Estimates, from a fitted model

For each compound: ML-estimated melting point T_m [K]; ML-estimated Debye temperature [kelvin]
Ta2Se11, 854 157
ZnIn2O4, 2098 431
TlPb2I5, 656 101
CoAs2BrF18, 338 201
Mg0.91Tm0.001Mo1.089O4, 1323 405
CsTlCl4, 599 108
CrGaPt, 1487 282
CuAsS2, 767 303
K3SmI6, 865 113
Hg2SbI (R-3m), 567 109
Cs3LaF6, 1155 174
tetrachlorostannane, 290 135
Tm2C2Cl4O5, 962 250
Mn2NiSb2 (I4/mmm), 1147 263
CsH3F4, 312 179
La0.99Nd0.01, 1190 145
CeTl2, 1322 151
Nd2Te2O7, 1555 315
Zr0.3Sc0.38F3.62, 549 309
SrGa2Se6Si, 1184 227
AgScTe2, 1322 184
RbPt3, 1492 189
Zr2TiF12, 914 405
Cs3MoCl7, 786 138
GdPb (#221), 1689 173
TiZnAsN, 1558 350
LuH0.1Cl2.9 (P63/m), 982 179
KAs3, 730 175
CdCl6Cs4, 872 138
diholmium triselenide, 1940 228
SrLa2O4, 2278 364
FeSb3Cl9F9, 433 171